{"compound": "ScAl₂In₁₀Pt₆Rh", "space_group": "R3m, no. 160", "method": "ML-r2SCAN", "reflectance (633 nm) [%]": 55.5}
{"compound": "ScCuZn4", "space_group": "Pmma", "method": "ML-r2SCAN", "reflectance (633 nm) [%]": 59.2}
{"compound": "La₃Ni₂In₂Si₄", "space_group": "Immm, no. 71", "method": "ML-r2SCAN", "reflectance (633 nm) [%]": 51.1}
{"compound": "Ca₁₉Mg₅Cr₂Si₂Ni₆", "space_group": "R3̄m, no. 166", "method": "ML-r2SCAN", "reflectance (633 nm) [%]": 57.2}
{"compound": "Sr8Mg9Sn3P6Ru8", "space_group": "R3m", "method": "ML-r2SCAN", "reflectance (633 nm) [%]": 46.3}
{"compound": "Zr₂AuIn", "space_group": "P4/mmm, no. 123", "method": "ML-r2SCAN", "reflectance (633 nm) [%]": 48.6}
{"compound": "LaPdGe2", "space_group": "R-3m", "method": "ML-r2SCAN", "reflectance (633 nm) [%]": 48.7}
{"compound": "Sr₆La₆Al₂Ag₆Pd", "space_group": "Pc, no. 7", "method": "ML-r2SCAN", "reflectance (633 nm) [%]": 59.4}
{"compound": "Y4CoIn", "space_group": "C2/c", "method": "ML-r2SCAN", "reflectance (633 nm) [%]": 51.3}
{"compound": "Sc₂ZnAg₂", "space_group": "P4/mbm, no. 127", "method": "ML-r2SCAN", "reflectance (633 nm) [%]": 57.1}
{"compound": "Sc₆Au₅Bi", "space_group": "Cmmm, no. 65", "method": "ML-r2SCAN", "reflectance (633 nm) [%]": 44.0}
{"compound": "CePu₃Th₂Se₃N₆", "space_group": "I4mm, no. 107", "method": "ML-r2SCAN", "reflectance (633 nm) [%]": 28.4}
{"compound": "BaZn₅Si₇", "space_group": "Imm2, no. 44", "method": "ML-r2SCAN", "reflectance (633 nm) [%]": 56.6}
{"compound": "Ni8N2Se", "space_group": "C2/m", "method": "ML-r2SCAN", "reflectance (633 nm) [%]": 55.2}
{"compound": "Pt₆AuGe", "space_group": "Pm3̄, no. 200", "method": "ML-r2SCAN", "reflectance (633 nm) [%]": 64.4}
{"compound": "Co₈Rh₃", "space_group": "C2/m, no. 12", "method": "ML-r2SCAN", "reflectance (633 nm) [%]": 65.1}
{"compound": "La₆Ga₁₅Fe₉Cu₈", "space_group": "Cmcm, no. 63", "method": "ML-r2SCAN", "reflectance (633 nm) [%]": 55.9}
{"compound": "CaYMg₁₄", "space_group": "P6̄m2, no. 187", "method": "ML-r2SCAN", "reflectance (633 nm) [%]": 83.1}
{"compound": "SrLa₂Y₁₂Mg₆Pd₁₈", "space_group": "I4̄m2, no. 119", "method": "ML-r2SCAN", "reflectance (633 nm) [%]": 59.4}
{"compound": "SrZr6In", "space_group": "P4/mmm", "method": "ML-r2SCAN", "reflectance (633 nm) [%]": 59.8}
{"compound": "Pt₂ScS₆", "space_group": "P3̄1m, no. 162", "method": "ML-r2SCAN", "reflectance (633 nm) [%]": 34.1}
{"compound": "Zr₆Co₇Si₁₆", "space_group": "Fm3̄m, no. 225", "method": "ML-r2SCAN", "reflectance (633 nm) [%]": 50.4}
{"compound": "SrCaGe₃", "space_group": "Cmcm, no. 63", "method": "ML-r2SCAN", "reflectance (633 nm) [%]": 38.5}
{"compound": "MgAu₂Zn₂", "space_group": "I4/mmm, no. 139", "method": "ML-r2SCAN", "reflectance (633 nm) [%]": 78.7}